# Learned estimates of DFT results for materials that may not exist (not simulated directly)

[ML-DFT-r2SCAN] amorphous As62Sr38 oxide (remark: a learned potential made the glass): estimated E_g including tail states = 3.42 eV
[ML-DFT-r2SCAN] amorphous Se88Ti12 oxynitride with 18% N (remark: a learned potential made the glass): estimated E_g including tail states = 2.24 eV
[ML-DFT-HSE06] amorphous Si26Te37Se37 (remark: a learned potential made the glass): estimated energy gap excluding band tails = 2.09 eV
[ML-DFT-HSE06] melt-quenched amorphous Ga₁₇Ge₁₄Se₂₂S₄₇ (at.%) (remark: a learned potential made the glass): estimated energy gap excluding band tails = 2.52 eV
[ML-DFT-HSE06] melt-quenched amorphous SiO₂–La₂O₃–TiO₂ (63.7 mol% SiO₂, 27.4 mol% La₂O₃, 8.9 mol% TiO₂) (remark: a learned potential made the glass): estimated E_g including tail states = 5.12 eV
[ML-r2SCAN+D3] melt-quenched amorphous Ge₃₅As₂₇Te₆S₃₂ (at.%) (remark: a learned potential made the glass): estimated energy gap excluding band tails = 1.40 eV
[ML-DFT-HSE06] melt-quenched amorphous SiO₂–Y₂O₃ (85.7 mol% SiO₂, 14.3 mol% Y₂O₃) (remark: a learned potential made the glass): estimated E_g including tail states = 5.89 eV
[ML-DFT-r2SCAN] melt-quenched amorphous Ga₂O₃-Y₂O₃-Al₂O₃ (molar ratio 77:17:6) (remark: a learned potential made the glass): estimated E_g including tail states = 3.41 eV
[ML-DFT-HSE06] melt-quenched amorphous Ga₁₃Si₂₈Se₅₉ (at.%) (remark: a learned potential made the glass): estimated energy gap excluding band tails = 2.66 eV
[ML-DFT-r2SCAN] melt-quenched amorphous Si₀.₅₉Sc₀.₄₁O₁.₅₉N₀.₁₄ (remark: a learned potential made the glass): estimated E_g including tail states = 3.68 eV
[ML-r2SCAN+D3] amorphous Ge9S70Se21 (remark: a learned potential made the glass): estimated energy gap excluding band tails = 2.23 eV
[ML-DFT-r2SCAN] melt-quenched amorphous Si₀.₅₈Ta₀.₄₂O₁.₂N₀.₆₇ (remark: a learned potential made the glass): estimated E_g including tail states = 2.40 eV